# Estimates from a network trained on simulations for known or invented materials (not calculations)

With ML-r²SCAN+rVV10 with HSE06 band edges, we obtain for P42/mnm GeO2(100) on Ia-3 Y2O3(110) a valence band offset ΔE_v (positive if lower in the substrate) of -1.16 eV.
With ML-r²SCAN+rVV10 with HSE06 band edges, we obtain for tetragonal ZrO2(101) on cubic LiAlGe(110) a valence band offset ΔE_v (positive if lower in the substrate) of -4.68 eV.
Calculations on trigonal MgAl2C2(10-11) on orthorhombic Ta3N5(001) with ML-r²SCAN+rVV10 with HSE06 band edges yield a valence band offset ΔE_v (positive if lower in the substrate) of 1.47 eV.
Calculations on orthorhombic SrSnO3(010) on cubic ZnS(110) with ML-r²SCAN+rVV10 with HSE06 band edges yield a valence band offset ΔE_v (positive if lower in the substrate) of -1.32 eV.
With ML-r²SCAN+rVV10 with HSE06 band edges, we obtain for Imm2 SrSi6N8(100) on Pnma SrSnO3(010) a valence band offset ΔE_v (positive if lower in the substrate) of 1.68 eV.
Calculations on orthorhombic RuP2(010) on RbScS2(0001) (R-3m) with ML-r²SCAN+rVV10 with HSE06 band edges yield a valence band offset ΔE_v (positive if lower in the substrate) of -0.87 eV.
With ML-r²SCAN+rVV10 with HSE06 band edges, we obtain for cubic CuCl(110) on cubic KMgF3(100), lattice match 3 a valence band offset ΔE_v (positive if lower in the substrate) of 3.80 eV.
With ML-r²SCAN+rVV10 with HSE06 band edges, we obtain for orthorhombic ZrGeTe4(010) on orthorhombic SrBi2Ta2O9(100) a valence band offset ΔE_v (positive if lower in the substrate) of 3.15 eV.
Calculations on cubic CaSe(100) on rhombohedral Al2O3(01-12), lattice match 2 with ML-r²SCAN+rVV10 with HSE06 band edges yield a valence band offset ΔE_v (positive if lower in the substrate) of 2.97 eV.
Calculations on tetragonal CuBS2(103) on monoclinic V2Se9(110) with ML-r²SCAN+rVV10 with HSE06 band edges yield a valence band offset ΔE_v (positive if lower in the substrate) of -0.08 eV.
Calculations on cubic CdF2(111) on cubic CdTe(100) with ML-r²SCAN+rVV10 with HSE06 band edges yield a valence band offset ΔE_v (positive if lower in the substrate) of -4.35 eV.
With ML-r²SCAN+rVV10 with HSE06 band edges, we obtain for I-42m Cu2CdSiTe4(001) on I-42d AgAlSe2(101) a valence band offset ΔE_v (positive if lower in the substrate) of 1.09 eV.
With ML-r²SCAN+rVV10 with HSE06 band edges, we obtain for cubic Ge(110) on tetragonal AlInP2(100) [zincblende (110)] a valence band offset ΔE_v (positive if lower in the substrate) of 1.29 eV.
With ML-r²SCAN+rVV10 with HSE06 band edges, we obtain for I4/mmm Ba2ZnN2(001) on P-3m1 MgCl2(0001) a valence band offset ΔE_v (positive if lower in the substrate) of 6.12 eV.
Calculations on rhombohedral Al2O3(0001) on monoclinic Gd3BiO3(100) with ML-r²SCAN+rVV10 with HSE06 band edges (remark: 4f levels left out) yield a valence band offset ΔE_v (positive if lower in the substrate) of -5.72 eV.
Calculations on InSe(0001) (P6_3/mmc) on tetragonal Ca4P2O(001) with ML-r²SCAN+rVV10 with HSE06 band edges yield a valence band offset ΔE_v (positive if lower in the substrate) of -0.87 eV.
Calculations on cubic RbAu(110) on cubic PbTiO3(110) with ML-r²SCAN+rVV10 with HSE06 band edges yield a valence band offset ΔE_v (positive if lower in the substrate) of 1.93 eV.
With ML-r²SCAN+rVV10 with HSE06 band edges, we obtain for orthorhombic RuSb2(101) on cubic AlAs(110) a valence band offset ΔE_v (positive if lower in the substrate) of 0.76 eV.
With ML-r²SCAN+rVV10 with HSE06 band edges, we obtain for cubic LiF(100) on cubic Cu3VSe4(100) a valence band offset ΔE_v (positive if lower in the substrate) of -4.70 eV.
With ML-r²SCAN+rVV10 with HSE06 band edges, we obtain for rhombohedral RbLaS2(0001) on orthorhombic BaAu2P4(001) a valence band offset ΔE_v (positive if lower in the substrate) of -0.21 eV.
Calculations on tetragonal MgF2(110) on orthorhombic K2S3(100), lattice match 4 with ML-r²SCAN+rVV10 with HSE06 band edges yield a valence band offset ΔE_v (positive if lower in the substrate) of -5.43 eV.
Calculations on cubic CdTe(110) on cubic Ca2Ta2O7(110), lattice match 3 with ML-r²SCAN+rVV10 with HSE06 band edges yield a valence band offset ΔE_v (positive if lower in the substrate) of 1.24 eV.
Calculations on P4/nmm AgLaOS(001) on R-3m MgCN2(01-12) with ML-r²SCAN+rVV10 with HSE06 band edges yield a valence band offset ΔE_v (positive if lower in the substrate) of 1.88 eV.
Calculations on orthorhombic Al4CO4(110) on tetragonal Cu2CdSiTe4(110) with ML-r²SCAN+rVV10 with HSE06 band edges yield a valence band offset ΔE_v (positive if lower in the substrate) of -2.23 eV.